Estimates for ideal, clean interfaces

Task: estimate the surrogate r2SCAN+rVV10 result for cubic Laves phase LuIr<sub>2</sub>(111) on a CsCl-type ErMg(110) substrate.
Answer: interfacial work of separation 3.9 J/m^2

Q: What does surrogate r2SCAN+rVV10 give for orthorhombic AlGaN<sub>2</sub>(010) [wurtzite (10-10)] on a tetragonal Ba<sub>2</sub>OTe(001) substrate?
A: The interfacial work of separation is 1.2 J/m^2.

Task: estimate the surrogate r2SCAN+rVV10 result for hexagonal MnSb(10-10) on a rhombohedral KLaO<sub>2</sub>(10-14) substrate (remark: this method failed a lab check: work of separation).
Answer: interfacial work of separation 0.4 J/m^2

Q: What does surrogate r2SCAN+rVV10 give for monoclinic Gd<sub>3</sub>BiO<sub>3</sub>(001) on a hexagonal MoSe<sub>2</sub>(0001) substrate?
A: The interfacial work of separation is 0.7 J/m^2.

Task: estimate the surrogate r2SCAN+rVV10 result for orthorhombic ZrGe<sub>2</sub>(021) on an inverse perovskite Ti<sub>3</sub>AlN(110) substrate.
Answer: interfacial work of separation 3.8 J/m^2

Task: estimate the surrogate r2SCAN+rVV10 result for cubic YSb(100) on a TiO<sub>2</sub>(100) (P4<sub>2</sub>/mnm) substrate (remark: this method failed a lab check: work of separation).
Answer: interfacial work of separation 1.2 J/m^2

Q: What does surrogate r2SCAN+rVV10 give for Cmcm ScGe(001) on R-3 CaPtF6(01-12) (remark: this method failed a lab check: work of separation)?
A: The interfacial work of separation is 3.9 J/m^2.

Q: What does surrogate r2SCAN+rVV10 give for cubic BaMoO<sub>3</sub>(100) on a L12 ThRh<sub>3</sub>(110) substrate?
A: The interfacial work of separation is 2.5 J/m^2.